Learned estimates of DFT results for possibly hypothetical materials.

Cu2WO4 (Fddd), H_i
functional: ML-r2SCAN with HSE06 band edges
remark: further charges may be stable
acceptor ionization energy (0/−): 1.69 eV

As4Se3Ba (R3m), Ni_As
functional: ML-HSE06 hybrid DFT
remark: further charges may be stable
acceptor ionization energy (0/−): 0.34 eV

silicon diphosphide (Pbam), O_P
functional: ML-r2SCAN+rVV10 with HSE06 band edges
remark: further charges may be stable
acceptor ionization energy (0/−): 1.51 eV

germanium(IV) selenide (P2_1/c), Ti_Ge
functional: ML-r2SCAN with HSE06 band edges
remark: further charges may be stable
acceptor ionization energy (0/−): 2.04 eV

Ag2Al2Te3S (C2), V_Te
functional: ML-r2SCAN+rVV10 with HSE06 band edges
remark: further charges may be stable
acceptor ionization energy (0/−): 1.32 eV

Li2BeGeSe4 (I-4), V_Li
functional: ML-HSE06 hybrid DFT
remark: further charges may be stable
acceptor ionization energy (0/−): 0.45 eV

hafnium disulphide (Fd-3m), Zr_Hf
functional: ML-HSE06 hybrid DFT
remark: further charges may be stable
acceptor ionization energy (0/−): 1.90 eV

AsP5 (Cm), C_P
functional: ML-HSE06 hybrid DFT
remark: further charges may be stable
acceptor ionization energy (0/−): 0.11 eV

BaGeUO6 (P-6c2), F on O's site
functional: ML-r2SCAN with HSE06 band edges
remark: further charges may be stable
acceptor ionization energy (0/−): 3.91 eV

Zn3MgS4 (I-42m), S_Zn
functional: ML-HSE06 hybrid DFT
remark: further charges may be stable
acceptor ionization energy (0/−): 2.06 eV

copper indium disulfide (P-4m2), P_S
functional: ML-HSE06 hybrid DFT
remark: further charges may be stable
acceptor ionization energy (0/−): 0.50 eV

Nb2S9 (P-1), Cl on S's site
functional: ML-HSE06 hybrid DFT
remark: further charges may be stable
acceptor ionization energy (0/−): 0.56 eV

Mg2Si2AsP3 (C2), Al_Mg
functional: ML-HSE06 hybrid DFT
remark: further charges may be stable
acceptor ionization energy (0/−): 2.15 eV

ScSb₃Te₆ (R3̄m, rhombohedral), Eu substituting for Sb
functional: ML-r2SCAN+rVV10 with HSE06 band edges
remark: further charges may be stable
acceptor ionization energy (0/−): 0.22 eV

In4Te9 (Pca21), Te vacancy
functional: ML-HSE06 hybrid DFT
remark: further charges may be stable
acceptor ionization energy (0/−): 1.11 eV

C13H13NO4 (P-1), B_N
functional: ML-DD-RSH-CAM
remark: further charges may be stable
acceptor ionization energy (0/−): 3.60 eV

As2Te3 (C2/m), Zn on As's site
functional: ML-HSE06 hybrid DFT
remark: further charges may be stable
acceptor ionization energy (0/−): 0.04 eV

yttrium orthoniobate (C2/c), Ta_Nb
functional: ML-r2SCAN with HSE06 band edges
remark: further charges may be stable
acceptor ionization energy (0/−): 4.95 eV

AlSiSe3 (P-31m), P_Se
functional: ML-HSE06 hybrid DFT
remark: further charges may be stable
acceptor ionization energy (0/−): 0.94 eV

Ag2SnGeS4 (Pmn2_1), P_S
functional: ML-HSE06 hybrid DFT
remark: further charges may be stable
acceptor ionization energy (0/−): 0.62 eV

Sr5Ge2N6 (C2/c), C_N
functional: ML-HSE06 hybrid DFT
remark: further charges may be stable
acceptor ionization energy (0/−): 1.34 eV

Ca3AsBr3 (Pm-3m), C_As
functional: ML-r2SCAN+rVV10 with HSE06 band edges
remark: further charges may be stable
acceptor ionization energy (0/−): 1.11 eV

gallium(III) arsenide (F-43m), Sb_As
functional: ML-r2SCAN+rVV10 with HSE06 band edges
remark: further charges may be stable
acceptor ionization energy (0/−): 1.71 eV

Ba6YRh(AlO3)6 (R-3), Li on Ba's site
functional: ML-r2SCAN with HSE06 band edges
remark: further charges may be stable
acceptor ionization energy (0/−): 1.37 eV

Hg2BeTe3 (Imm2), Te vacancy
functional: ML-r2SCAN with HSE06 band edges
remark: further charges may be stable
acceptor ionization energy (0/−): 0.75 eV

Cd2BeSe3 (Cc), Se on Be's site
functional: ML-DD-RSH-CAM
remark: further charges may be stable
acceptor ionization energy (0/−): 2.01 eV

CsAs2Se3 (Pnma), N on Se's site
functional: ML-HSE06 hybrid DFT
remark: further charges may be stable
acceptor ionization energy (0/−): 0.63 eV

germanium(II) sulfide (Pnma), Sb_Ge
functional: ML-r2SCAN+rVV10 with HSE06 band edges
remark: further charges may be stable
acceptor ionization energy (0/−): 1.34 eV

gallium orthophosphate (P3_121), C_O
functional: ML-HSE06 hybrid DFT
remark: further charges may be stable
acceptor ionization energy (0/−): 4.58 eV

Na3As4S3Br3 (Pnma), Se on Br's site
functional: ML-HSE06 hybrid DFT
remark: further charges may be stable
acceptor ionization energy (0/−): 1.08 eV

HgAlAsTe (R3m), Hg_Al
functional: ML-r2SCAN+rVV10 with HSE06 band edges
remark: further charges may be stable
acceptor ionization energy (0/−): 0.03 eV

La4Zr3O12 (P1), N_O
functional: ML-r2SCAN with HSE06 band edges
remark: further charges may be stable
acceptor ionization energy (0/−): 2.02 eV